Machine-learning estimates, not calculations

At the ML-predicted r2SCAN+rVV10 level, TaRu(101) on a KCl(100) substrate (remark: this method failed a lab check: work of separation) shows an ideal work of separation (W_sep) of 0.72 J/m2.

At the ML-predicted r2SCAN+rVV10 level, Ir(110) on a BaAgP(0001) substrate (remark: this method failed a lab check: work of separation) shows an ideal work of separation (W_sep) of 1.39 J/m2.

At the ML-predicted r2SCAN+rVV10 level, P63/mmc Nb4AlC3(0001) on P21 Te2O5(10-1) (remark: this method failed a lab check: work of separation) shows an ideal work of separation (W_sep) of 4.41 J/m2.

At the ML-predicted r2SCAN+rVV10 level, Ge(111) on a KAuO2(001) substrate shows an ideal work of separation (W_sep) of 0.33 J/m2.

According to ML-predicted r2SCAN+rVV10, PtS2(0001) on a NaScO2(10-14) substrate has an ideal work of separation (W_sep) of 0.44 J/m2.

At the ML-predicted r2SCAN+rVV10 level, PrMg(100) on a Hf5Al3N(10-10) substrate shows an ideal work of separation (W_sep) of 2.32 J/m2.

According to ML-predicted r2SCAN+rVV10, Zr5Ge3(0001) on an Ir2P(111) substrate has an ideal work of separation (W_sep) of 4.05 J/m2.

At the ML-predicted r2SCAN+rVV10 level, Fm-3m Al(100) on Fm-3m ThN(111) shows an ideal work of separation (W_sep) of 2.69 J/m2.

According to ML-predicted r2SCAN+rVV10, Pt2Si3(10-10) on a ZrTe(10-10) substrate has an ideal work of separation (W_sep) of 0.78 J/m2.

According to ML-predicted r2SCAN+rVV10, P21212 Pd7Se4(010) on Fm-3m Li2S(111) (remark: this method failed a lab check: work of separation) has an ideal work of separation (W_sep) of 0.89 J/m2.

At the ML-predicted r2SCAN+rVV10 level, a Cu(111)/Si3N4(10−10) (β-silicon nitride structure) stack (remark: this method failed its lab check) shows a separation work of 2.07 J/m2.

According to ML-predicted r2SCAN+rVV10, ZrRu(111) on a LaCd(100) substrate has an ideal work of separation (W_sep) of 3.65 J/m2.

At the ML-predicted r2SCAN+rVV10 level, Im-3m W(110) on P63/mmc Ti3Al(0001) shows an ideal work of separation (W_sep) of 5.45 J/m2.

According to ML-predicted r2SCAN+rVV10, Nb6C5(11-1) on a Ti2O(10-10) substrate has an ideal work of separation (W_sep) of 4.66 J/m2.

According to ML-predicted r2SCAN+rVV10, Cu2CdSnTe4(001) on a hexagonal MoTe2(0001) substrate has an ideal work of separation (W_sep) of 0.3 J/m2.

According to ML-predicted r2SCAN+rVV10, TaB2(10-11) on an Ag(100) substrate has an ideal work of separation (W_sep) of 2.17 J/m2.